Values estimated by a neural network for real and hypothetical materials (not calculations).

Within ML-DFT (r2SCAN), NbAgGa2 in P4/mmm is found to have a formation energy of -0.2 eV/atom.

Within ML-DFT (r2SCAN), Ca3Au4Bi in R-3m is found to have a formation energy of -0.7 eV/atom.

Mo3O3I in R-3 was studied in ML-DFT (r2SCAN), where its formation energy equals -1.3 eV/atom.

Pt2MoTc2 in R-3m was studied in ML-DFT (r2SCAN), where its formation energy equals -0.1 eV/atom.